Estimated by a model fitted to DFT

Ca4As2O(001) covered by zirconium nitride (100) / ML-r2SCAN+rVV10 (remark: this method failed a lab check: work of separation) / work of interfacial separation: 0.95 J/m2
Ce(001) on HfGeO4(112) (scheelite structure) / ML-r2SCAN+rVV10 (remark: this method failed a lab check: a work of adhesion's change between two substrates) / work of separation (WoS): 3.07 J/m2